| Compound | Space group | Functional | ε″ (interband, 5 eV) |
|---|---|---|---|
| Sc5ZrNi6 | Cmmm | ML-r2SCAN | 10.6 |
| trigonal Ni-Cu-Zn compound NiCu₂Zn₆ | P3̄m1, trigonal | ML-r2SCAN | 5.75 |
| triclinic Zr-Pt compound Zr₁₃Pt₂ | P1̄, triclinic | ML-r2SCAN | 8.8 |
| rhombohedral Ca₈Y₂Sb₃N₃ | R3̄m, rhombohedral | ML-r2SCAN+rVV10 | 7.72 |
| orthorhombic Sc-Ni-In compound Sc₅Ni₂In₄ | Pbam, orthorhombic | ML-r2SCAN | 8.8 |
| orthorhombic Nb-Ag-Mn-Al compound NbAgMnAl | Pmmm, orthorhombic | ML-r2SCAN | 8.8 |
| SrCaNb8Ag2W | P-62m | ML-r2SCAN | 8.14 |
| Mn8GaFe4GeB4 | P3m1 | ML-r2SCAN | 9.3 |
| tetragonal Ca-Pt-Bi compound CaPtBi | I4₁md, tetragonal | ML-r2SCAN+rVV10 | 6.72 |
| orthorhombic Ba₆Zn₃In₆Ir₂Pt | Cmc2₁, orthorhombic | ML-r2SCAN | 4.53 |
| orthorhombic Ca-Zn-Ni-Rh compound Ca₃ZnNi₂Rh₃ | Pmmn, orthorhombic | ML-r2SCAN | 4.72 |
| tetragonal Ca-Ga-Ir-Au compound Ca₁₇Ga₃IrAu | I4mm, tetragonal | ML-r2SCAN | 3.32 |